Surrogate-model predictions

At the surrogate r²SCAN+rVV10 level, tetragonal LaSF(001) grown on orthorhombic CaSnO₃(010) shows an ideal work of separation (W_sep) of 1.3 J/m^2. According to surrogate r²SCAN+rVV10, P42/nmc HfO2(001) on Cmc21 Gd3GaO6(110) has an ideal work of separation (W_sep) of 1.7 J/m^2. At the surrogate r²SCAN+rVV10 level, Fm-3m Cu(111) on P-3m1 SnS2(0001) (remark: this method failed a lab check: work of separation) shows an ideal work of separation (W_sep) of 1.1 J/m^2. At the surrogate r²SCAN+rVV10 level, Fm-3m CoSi2(110) on R-3 CaPtF6(01-12) (remark: this method failed a lab check: work of separation) shows an ideal work of separation (W_sep) of 1.5 J/m^2. At the surrogate r²SCAN+rVV10 level, hexagonal Ti₂InN(0001) grown on cubic Mo(110) shows an ideal work of separation (W_sep) of 5.1 J/m^2. At the surrogate r²SCAN+rVV10 level, Ti(0001) on Y2SiO5(001) (X2 oxyorthosilicate structure) (remark: this method failed a lab check: a work of adhesion's change between two substrates) shows a separation work of 1.8 J/m^2. According to surrogate r²SCAN+rVV10, tetragonal Mo₂N(001) grown on rhombohedral NaNO₃(11-20) (remark: this method failed a lab check: work of separation) has an ideal work of separation (W_sep) of 1.2 J/m^2. According to surrogate r²SCAN+rVV10, cubic Nb₃Au(111) grown on rhombohedral RbLaSe₂(0001) (remark: this method failed a lab check: work of separation) has an ideal work of separation (W_sep) of 0.3 J/m^2. According to surrogate r²SCAN+rVV10, CuPd(110) in contact with CrB-type VB(101) (remark: this method has passed no lab check, and failed one on pairs that react) has a separation work of 3.8 J/m^2. According to surrogate r²SCAN+rVV10, orthorhombic CaTi₂O₄(001) grown on hexagonal AlN(10-10) (remark: this method failed a lab check: work of separation) has an ideal work of separation (W_sep) of 3.1 J/m^2. At the surrogate r²SCAN+rVV10 level, Pm-3m VTc(111) on P-1 HfZrO4(001) [baddeleyite (001)] (remark: this method failed a lab check: work of separation) shows an ideal work of separation (W_sep) of 2.6 J/m^2. At the surrogate r²SCAN+rVV10 level, orthorhombic Cu₃Al(021) grown on orthorhombic TcP₃(100) (remark: this method failed a lab check: work of separation) shows an ideal work of separation (W_sep) of 2.1 J/m^2. According to surrogate r²SCAN+rVV10, Pnma Ni3B(010) on I41/amd Mo2N(100) has an ideal work of separation (W_sep) of 4.1 J/m^2. At the surrogate r²SCAN+rVV10 level, hexagonal Mg(10-10) grown on hexagonal CoSn(20-21) shows an ideal work of separation (W_sep) of 1.8 J/m^2. At the surrogate r²SCAN+rVV10 level, Fd-3m Bi2Ir2O7(100) on Pm-3m YbIn(100) shows an ideal work of separation (W_sep) of 3.1 J/m^2. According to surrogate r²SCAN+rVV10, P63/mcm Ti5Si3(10-10) on Pm-3m CsCl(110) (remark: this method failed a lab check: work of separation) has an ideal work of separation (W_sep) of 0.8 J/m^2. At the surrogate r²SCAN+rVV10 level, hexagonal Cr₂AlC(0001) grown on orthorhombic SrSn(001) shows an ideal work of separation (W_sep) of 2.2 J/m^2. According to surrogate r²SCAN+rVV10, hexagonal MnTe(10-10) grown on monoclinic BiSe₂(10-1) has an ideal work of separation (W_sep) of 0.9 J/m^2. At the surrogate r²SCAN+rVV10 level, P-3m1 CaI2(0001) on R-3c FeBO3(0001) shows an ideal work of separation (W_sep) of 0.3 J/m^2. At the surrogate r²SCAN+rVV10 level, Fm-3m Cu(100) on Pmn21 Cu2CdGeS4(110) (remark: this method failed a lab check: work of separation) shows an ideal work of separation (W_sep) of 1.1 J/m^2. At the surrogate r²SCAN+rVV10 level, orthorhombic HfGe₂(010) grown on hexagonal Pt₂Si₃(10-10) shows an ideal work of separation (W_sep) of 2.4 J/m^2. According to surrogate r²SCAN+rVV10, orthorhombic ZrGe(001) grown on cubic Nb₃Te(110) has an ideal work of separation (W_sep) of 3.6 J/m^2. According to surrogate r²SCAN+rVV10, Fm-3m ScSb(100) on Fm-3m KH(110) (remark: this method failed a lab check: work of separation) has an ideal work of separation (W_sep) of 0.6 J/m^2. At the surrogate r²SCAN+rVV10 level, hexagonal NdGa₂(10-12) grown on tetragonal Hf₂Ge(101) shows an ideal work of separation (W_sep) of 2.5 J/m^2. According to surrogate r²SCAN+rVV10, orthorhombic V₃B₄(001) grown on 6H SiC(10-10) (remark: this method failed a lab check: work of separation) has an ideal work of separation (W_sep) of 5 J/m^2. At the surrogate r²SCAN+rVV10 level, P-3m1 CaZn2As2(0001) on P-421m BaS3(100) shows an ideal work of separation (W_sep) of 0.7 J/m^2. According to surrogate r²SCAN+rVV10, hexagonal Ta₂AlC(0001) grown on rhombohedral Ba₃V₂O₈(01-12) (remark: this method failed a lab check: work of separation) has an ideal work of separation (W_sep) of 1.1 J/m^2. At the surrogate r²SCAN+rVV10 level, Fm-3m InTe(100) on I4/mcm Mo2B(001) shows an ideal work of separation (W_sep) of 2.4 J/m^2. According to surrogate r²SCAN+rVV10, tetragonal ZnP₂(001) grown on tetragonal AgTaF₆(001) has an ideal work of separation (W_sep) of 0.8 J/m^2. According to surrogate r²SCAN+rVV10, Pt(001) in contact with BN(0001) (layered boron nitride type) (remark: this method failed its lab check) has a separation work of 0.5 J/m^2. According to surrogate r²SCAN+rVV10, cubic Co₂MnSi(111) grown on InSe(0001) (P-6m2) (remark: this method failed a lab check: work of separation) has an ideal work of separation (W_sep) of 1.5 J/m^2. According to surrogate r²SCAN+rVV10, AgMg(110) in contact with Mg-terminated cubic perovskite-type KMgF₃(001) (remark: this method failed a lab check: a work of adhesion's change between two substrates) has a separation work of 0.6 J/m^2.